Estimates for ideal, clean interfaces

According to ML-r²SCAN+rVV10, V₃Ge(100)/ZrCoBi(110) (remark: this method failed a lab check: work of separation) has an interfacial work of separation of 2.68 J/m2.